Neural-network predictions for possibly hypothetical materials (not first-principles results):

We ran ML-r2SCAN+rVV10 on amorphous Hf73Ge27 oxide (remark: a learned potential made the glass) and found that its energy of formation is -3.18 eV per atom.
We ran ML-r2SCAN+rVV10 with HSE06 band edges on I41/amd Sn(100) on Fm-3m SrF2(111), fit 2 (remark: this method failed a lab check) and found that its n-type Schottky barrier height is 3.51 eV.
When Li<sub>5</sub>ScIrPd<sub>3</sub> [C2/m, #12] is calculated with ML-DFT-r2SCAN, the formation enthalpy is -0.43 eV per atom.
We ran an ML model of a dielectric-dependent hybrid + spin-orbit coupling on BaTiO<sub>3</sub>/Ba<sub>x</sub>Pb<sub>1−x</sub>SnO<sub>3</sub> (x = 0.5) grown on BaSnO<sub>3</sub>(001) (remark: this method failed a lab check) and found that its band offset CBM(Ba<sub>0.5</sub>Pb<sub>0.5</sub>SnO<sub>3</sub>) − CBM(BaTiO<sub>3</sub>) is -0.34 eV.
When AlGaN<sub>2</sub>(000-1) contacted by Co<sub>2</sub>Si is calculated with ML-DFT-r2SCAN, the interfacial energy is 2.45 J/m².
We ran ML-r2SCAN+rVV10 on C<sub>34</sub>H<sub>32</sub>MnGe<sub>6</sub>O<sub>6</sub> [P-1, #2] and found that its effective mass of electrons is 5.5 m_0.
We ran ML-DFT-r2SCAN on Mg<sub>2</sub>Ir<sub>3</sub>Zn [P6<sub>3</sub>/mmc, #194] and found that its unscreened plasma frequency is 3.63 eV.
We ran ML-HSE06 + spin-orbit coupling on InAs0.1875P0.8125/Al0.0625Ga0.9375As0.4375Sb0.5625 on GaAs(001) (remark: this method failed a lab check) and found that its band offset VBM(InAs<sub>0.1875</sub>P<sub>0.8125</sub>) − VBM(Al<sub>0.0625</sub>Ga<sub>0.9375</sub>As<sub>0.4375</sub>Sb<sub>0.5625</sub>) is -0.82 eV.
We ran ML-DFT-r2SCAN on a largely disordered Ru<sub>3</sub>Cu gate on a-Al<sub>2</sub>O<sub>3</sub> (remark: a learned potential made the glass) and found that its unrelaxed work of separation is 1.56 J/m².
When PbTiO<sub>3</sub>/BaHf<sub>x</sub>Ti<sub>1−x</sub>O<sub>3</sub> (x = 0.75) grown on PbTiO<sub>3</sub>(001) is calculated with an ML model of a dielectric-dependent hybrid + spin-orbit coupling (remark: this method failed a lab check), the band offset CBM(BaHf<sub>0.75</sub>Ti<sub>0.25</sub>O<sub>3</sub>) − CBM(PbTiO<sub>3</sub>) is 0.78 eV.
When Zn<sub>5</sub>O<sub>2</sub>(AsO<sub>4</sub>)<sub>2</sub> [P-1, #2] is calculated with ML-r2SCAN+U+rVV10, the bulk modulus B<sub>0</sub> is 98 GPa.
When Ge<sub>3</sub>As<sub>2</sub>Se<sub>3</sub> [P-1, #2] is calculated with ML-r2SCAN+rVV10, the bulk modulus B<sub>0</sub> is 24.6 GPa.
When a neutral vacant vanadium site in ScVCoB<sub>6</sub> [Pmma, #51] (V-rich) is calculated with ML-DFT-r2SCAN, the E<sub>form</sub> is 3.54 eV.
When Ta5Si3 on CdTe(110) is calculated with ML-DFT-r2SCAN, the interfacial energy is 1.52 J/m².
When CaGd<sub>2</sub>F<sub>8</sub> [C2/m, #12] is calculated with ML-DFT-r2SCAN, the bulk modulus B<sub>0</sub> is 93 GPa.
We ran ML-r2SCAN+rVV10 with HSE06 band edges on a CsF(100) [Fm-3m]/TlErS<sub>2</sub>(0001) [R-3m] heterostructure (remark: 4f levels left out) and found that its band offset VBM(CsF) − VBM(TlErS<sub>2</sub>) is -3.48 eV.